Estimates for ideal, clean interfaces

Cmcm TiSi2(001) on I-42d MgSiAs2(110) was studied in estimated r2SCAN+rVV10 (remark: this method failed a lab check: work of separation), where its work of interfacial separation equals 1.25 J/m^2.